Surrogate-model predictions for real and hypothetical materials (not calculations)

We ran ML-DFT-r2SCAN on a (1 0 2)-oriented ordered AlAs₀.₇₅P₀.₂₅ surface (I4̄2m) and found that its ionisation energy is 5.73 eV.

When the interface of Al₀.₅₆₂₅Ga₀.₄₃₇₅P₀.₂₅Sb₀.₇₅ with Ga₀.₆₈₇₅Al₀.₃₁₂₅As on a (001) Al₀.₄₃₇₅Ga₀.₅₆₂₅As substrate is calculated with ML-HSE06 + spin-orbit coupling (remark: this method failed a lab check), the E_c(second layer) - E_c(first layer) is 0.15 eV.

We ran ML-DFT-r2SCAN on a (1 0 0)-oriented xenotime-type lutetium arsenate surface and found that its ionisation energy is 7.87 eV.

We ran ML-DFT-r2SCAN on BaWO₃F₂ (Pbcm) and found that its electron band mass is 2.70 mₑ.

When a film of TaGe₂ on Ge(100) is calculated with ML-DFT-r2SCAN, the γ_int is 1.26 J/m^2.

We ran ML-HSE06 + spin-orbit coupling on the interface of Al₀.₁₂₅In₀.₈₇₅P with GaSb₀.₉₃₇₅As₀.₀₆₂₅ on a (001) In₀.₆₂₅Al₀.₃₇₅As substrate (remark: this method failed a lab check) and found that its E_c(second layer) - E_c(first layer) is 0.34 eV.

When ScZr₂Ir₃ (P4/mmm) is calculated with ML-DFT-r2SCAN, the ΔE_f is -0.95 eV/atom.

We ran ML-r2SCAN+rVV10 with HSE06 band edges on the hexagonal NbGe₂(0001)/trigonal PtS₂(0001) interface (remark: this method failed a lab check) and found that its n-type Schottky barrier is 0.50 eV.